Rough figures, taken from calculations and perturbed at random

Formula & Symmetry & Case & Functional & Remark & Result \\
\hline
tetragonal ZrO2 & - & interstitial Si with charge +4 & approximate r2SCAN & The lowest form's or the saddle's largest moves, in the smaller cell and then in HSE06, add up to over 0.8 Å, so HSE06's value is less sure & long-range migration barrier (in all three dimensions) 3.19 eV \\
orthorhombic Si2N2O & - & complex of a vacant O site and a V_Si vacancy & approximate HSE06 & v_Si can rearrange into a lower defect & binding energy of the complex formed via v_O(0) + v_Si(-1) → v_O–v_Si(-1) 3.85 eV \\
β-Ga2O3 & - & C occupying one O site and Hf on the Ga sublattice on neighbouring sites & approximate HSE06 & the host may rearrange around C_O–Hf_Ga(+3); the host may rearrange around C_O–Hf_Ga(+2) & ε(+3/+2) above the valence band maximum 2.52 eV \\
α-Al2O3 & - & Ga on Al's site next to a vacancy of O & approximate HSE06 & - & association energy for Ga_Al(-1) + v_O(0) → Ga_Al–v_O(-1) 1.87 eV \\
rock-salt MgO & - & one H atom in an interstitial position and Ti at a site normally held by Mg side by side & approximate HSE06 & - & transition level above valence band (+2/+1) 3.49 eV \\
Ge & - & N_i(-1), diamond-cubic & approximate HSE06 & At the lowest form or the saddle a carrier is only weakly bound, and spreads over much of the supercell & activation energy for migration (in all three dimensions) 0.73 eV \\
wurtzite AlN & - & single Ti atom replacing Al and Hf on the Al sublattice on neighbouring sites & approximate HSE06 & at or just beyond a band edge in HSE06 & ε(-1/-2) − E_V 5.56 eV \\
α-GaN & - & tin on the gallium site paired with interstitial hydrogen & approximate HSE06 & - & binding energy (positive if they attract) (Sn_Ga(+1) + H_i(-1) → Sn_Ga–H_i(0)) 1.44 eV \\
monoclinic HfO2 & P21/c & Sc_Hf substitutional defect next to a single Zr atom replacing Hf & approximate HSE06 & - & pair binding energy (Sc_Hf(-1) + Zr_Hf(0) → Sc_Hf–Zr_Hf(-1)) 0.09 eV \\
4H-SiC & - & one B atom in place of a host C atom as a nearest neighbour of Sc at a site normally held by Si & approximate HSE06 & B_C–Sc_Si(+3) can rearrange into a lower defect; B_C–Sc_Si(+3) has rearranged away from the named sites; B_C–Sc_Si can rearrange into a lower defect & binding energy (positive if they attract) (B_C(+1) + Sc_Si(0) + 2 h⁺ → B_C–Sc_Si(+3)) 2.25 eV \\
Si-I & - & In on Si's site next to Sb on Si's site & approximate HSE06 & - & binding energy, neutral complex from neutral partners 1.67 eV \\
CuAu-I ordered InGaAs2 & P-4m2 & Si on In's site next to Sn on In's site, an ordered alloy & approximate HSE06 & - & complex binding energy, Si_In(+1) + Sn_In(+1) → Si_In–Sn_In(+2) 0.09 eV \\
quartz (SiO2) & P3221 & complex of substitutional Hf on the Si site and Hf occupying one Si site at nearest-neighbour separation & approximate HSE06 & - & (0/-1) level measured from the valence band maximum 7.51 eV \\
garnet Y₃Al₅O₁₂ & #230 & interstitial vanadium diffusion, +4 charge state, unpaired electrons: 1 & approximate r²SCAN & In r2SCAN a form with the displaced host atom further from the guest, or the host further rearranged, lies up to 0.2 eV below the lowest compact form & migration energy (E_m) for three-dimensional transport 0.86 eV \\
cubic Y2O3 & - & Al at a site normally held by Y adjacent to the N-on-O substitution & approximate HSE06 & - & E(+3/+2) − E_VBM 1.87 eV \\
HfSiO4 & I41/amd & O vacancy paired with the O vacancy & approximate HSE06 & - & pair binding energy at total charge 0 -0.23 eV \\
SnO & P4/nmm & K migration by the interstitial mechanism, tetragonal, charge +1 & approximate HSE06 & - & migration barrier (within the (0 0 1) plane) 0.56 eV \\
Cu & - & Ni_Cu–V_Cu complex, fcc & approximate r2SCAN & - & migration barrier (in all three dimensions) 1.13 eV \\
rutile GeO2 & - & complex of nitrogen at an oxygen site and a H_i interstitial & approximate HSE06 & - & binding energy (positive if they attract) (N_O(0) + H_i(+1) → N_O–H_i(+1)) 0.01 eV \\
Si3N4 & P63/m & migration of interstitial H, β-phase, charge -1 & approximate r2SCAN & - & kinetic barrier to long-range diffusion (along [0 0 1]) 0.28 eV \\
Ag & - & Cr(Ag) diffusing via V(Ag), fcc & approximate r2SCAN & - & diffusion barrier (in all three dimensions) 0.78 eV \\
Pt & Fm-3m & interstitial He diffusion, fcc & approximate r2SCAN & - & rate-limiting migration barrier (in all three dimensions) 0.29 eV \\
rutile SnO2 & P42/mnm & vacancy of Sn next to interstitial H & approximate HSE06 & the host may rearrange around v_Sn–H_i(0); v_Sn–H_i can rearrange into a lower defect; the host may rearrange around v_Sn(-1); v_Sn can rearrange into a lower defect & stabilization energy of the pair in v_Sn(-1) + H_i(+1) → v_Sn–H_i(0) 2.23 eV \\
BN & F-43m & Mn migration by the interstitial mechanism, zinc-blende, charge +2, unpaired electrons: 1 & approximate HSE06 & If the spin changes on the way, to 3 unpaired electrons, the barrier in r2SCAN could be as low as 2.72 eV; If the spin changes on the way, to 3 unpaired electrons, the barrier in HSE06 could be as low as 2.59 eV & activation energy for migration (in all three dimensions) 2.91 eV \\